Machine-learning estimates for real and hypothetical materials:

Q: What does ML-r2SCAN+rVV10 give for the interface between cobalt(0001) and rhenium diboride (10−10) (rhenium diboride structure) (remark: this method failed a lab check)?
A: The work of separation is 4.74 J m-2.

Task: estimate the ML-r2SCAN result for the (010) monoclinic YHf10AlO9 surface (P2/c).
Answer: vacuum work function 3.20 eV

Task: estimate the ML-HSE06 result for the (101) surface of PbSe (Cmcm) (from the bulk band edges).
Answer: E_vac − E_VBM 5.13 eV

Task: estimate the ML-r2SCAN+rVV10 result for a-In0.6Ti0.2Ga0.2O1.6 (remark: a learned potential made the glass).
Answer: energy of formation ΔEf -2.17 eV/atom

Q: What does ML-r2SCAN give for cubic beryllium nitride (Ia-3d) (temperature: 300)?
A: The isotopically pure average lattice thermal conductivity at 300 K (r2SCAN, BTE) is 49 W m⁻¹ K⁻¹.

Task: estimate the ML-r2SCAN result for the (110) tetragonal Ca6CoCu2Cl6O6 surface (I4/mmm).
Answer: E_vac − E_VBM 4.86 eV

Q: What does ML-r2SCAN give for Sr3Pd3Ag (Cmcm)?
A: The E_form is -0.55 eV/atom.

Task: estimate the ML-HSE06 result for rhombohedral Rb2CaCdPb3F12 (R3).
Answer: high-frequency dielectric constant 2.53

Q: What does an ML model of a dielectric-dependent hybrid with spin–orbit coupling give for the Sr0.5Pb0.5TiO3–potassium niobate heterointerface (substrate: Sr0.5Pb0.5Zr0.75Ge0.25O3(001)) (remark: this method failed a lab check)?
A: The band offset CBM(KNbO3) − CBM(Sr0.5Pb0.5TiO3) is -0.51 eV.

Q: What does ML-HSE06 give for a substitutional iodine impurity at the selenium site in orthorhombic yttrium sesquiselenide (Fddd) (remark: further charges may be stable)?
A: The (+/0) level relative to the valence band maximum is 2.03 eV.

Task: estimate the ML-HSE06 result for the (100) tetragonal SrV4O9 surface (P4/n) (from the bulk band edges).
Answer: E_vac − E_VBM 7.96 eV

Task: estimate the ML-r2SCAN result for hexagonal Rh3SnGe2 (P6/mmm).
Answer: estimated electronic band gap 0.00 eV